Surrogate-model predictions for known or invented materials (not simulated directly):

When amorphous 84.7HfO₂-5.8La₂O₃-9.5SiO₂ (mol%) is calculated with ML-r2SCAN+rVV10 (remark: a learned potential made the glass), the E_form is -3.7 eV per atom. When GeWO5 (Cm) is calculated with ML-r2SCAN+rVV10, the predicted energy band gap is 2.6 eV. When Hf₂Ga₂N (P1̄, no. 2) is calculated with ML-GGA-PBEsol, the E_form is -1.0 eV per atom. We ran ML-r2SCAN+rVV10 on Y₂O₂IBr (P3, no. 143) and found that its effective mass of a hole (m*h) is 1.2 m0. When the (0 0 1) facet of Sr₂GaO₃Cl (P4/nmm, no. 129) is calculated with ML-r2SCAN+U+rVV10, the ionisation energy is 6.5 eV. When Mg interstitial migration in HfMg (Pm3̄m, no. 221) (path: the easiest) is calculated with ML-r2SCAN on a learned potential's paths, the activation barrier for hopping is 0.0 eV. We ran ML-r2SCAN+rVV10 on a-Si₀.₈₆Ta₀.₁₄O₁.₅₀₅N₀.₃₇₆ (remark: a learned potential made the glass) and found that its E_form is -2.5 eV per atom. We ran ML-r2SCAN+rVV10 with HSE06 band edges on monolayer h-BN on Re(0001) (remark: this method failed a lab check) and found that its Schottky barrier height for electrons is 2.2 eV. We ran ML-r²SCAN on a-ZrO₂ covered by Ru₃Tc, with 7 interfacial O atoms per nm² (remark: a learned potential made the glass; this method failed a lab check) and found that its effective work function is 5.2 eV. We ran ML-GGA-PBEsol on ZrAg₂TeSeO₈ (P1, no. 1) and found that its ε(0) is 16. We ran ML-r2SCAN+rVV10 with HSE06 band edges on cubic C (110) grown on YAlO₃ (001) and found that its VBM of the film relative to the substrate is 2.6 eV. We ran ML-r2SCAN+rVV10 with HSE06 band edges on I41/amd YSi2(001) on Pnma LaInO3(110) (remark: this method failed a lab check) and found that its Schottky barrier height for electrons is 1.1 eV.